* Al<sub>2</sub>Ir<sub>2</sub>O<sub>7</sub> (Fd-3m, No. 227): ML-r²SCAN vibrational free energy at 298 K 54 meV/atom
* AlAs<sub>0.75</sub>Sb<sub>0.25</sub>/In<sub>0.4375</sub>Al<sub>0.5625</sub>As interface, pseudomorphic on InP(110): ML-HSE06+SOC predicted E<sub>g</sub>(second layer) 1.49 eV